# Values estimated by a neural network (not simulated directly)

## C4 Hf3 Zr1 (R-3m)
ML-r2SCAN results
states at Fermi level: 0.12 per eV per atom

## Ba1 F8 Gd2 (C2/m)
ML-r2SCAN results
hole Frohlich coupling: 12

## Ge1 K2 O2 S2 Zr1 (C2/c)
ML-r2SCAN+rVV10 results
vibrational free energy (298 K): -4 meV/atom

## Sr2MnAsRu2O12 (P4/mmm)
ML-r2SCAN+U results
log moment slope with log volume: 0.4

## Ag3AsS4 (Pmn21)
ML-r2SCAN results
largest shear d: 29 pC/N

## Ga5Al (Pn-3m)
ML-r2SCAN results
reflectance (650 nm): 93 %

## La1 Zn4 (I4/mmm)
ML-r2SCAN results
daylight through a 10 nm film: 27 %

## Ag1 Cl6 Fr1 Te1 (C2)
ML-r2SCAN+rVV10 shifted to the HSE06 gap results
onset of direct absorption at 1 per μm: 3.7 eV